Estimated by a model fitted to DFT

Crystal, Symmetry, Case, Functional, Result
ceria (CeO2), -, Ga_Ce substitutional defect and interstitial K side by side, estimated HSE06, neutral-state association energy 3.53 eV
HfZrO4, Pc, "substitutional Be on the Zr sublattice next to a Sr atom occupying a Hf site, an ordered alloy", estimated HSE06, stabilization energy of the pair in Be_Zr(-2) + Sr_Hf(-2) → Be_Zr–Sr_Hf(-4) -0.05 eV
hafnon (HfSiO4), -, F on O's site next to interstitial Co, estimated HSE06, binding energy (attraction positive) for F_O(-1) + Co_i(-1) → F_O–Co_i(-2) 0.42 eV
monoclinic ZrO2, -, As occupying one O site in the first coordination shell of a vacancy on the O sublattice, ML-estimated HSE06, binding energy with pair and constituents neutral 2.73 eV
c-In2O3, -, first-neighbour pair formed by interstitial Cl and one F atom in an interstitial position, ML-HSE06, binding energy for Cl_i(+1) + F_i(0) → Cl_i–F_i(+1) 0.31 eV
monoclinic Ga2O3, -, complex of a single Mo atom replacing Ga and W substituting for Ga at nearest-neighbour separation, ML-HSE06, binding energy at E_F = the host's own trapped hole's level -3.87 eV
monoclinic HfO2, -, Na_Hf substitutional defect directly beside a single Hf vacancy, ML-estimated HSE06, pair binding energy at total charge -1 1.46 eV
zinc-blende GaAs, F-43m, 1NN complex of Cu on the Ga sublattice with a single Fe atom replacing Ga, ML-HSE06, binding energy of the -1 complex 0.17 eV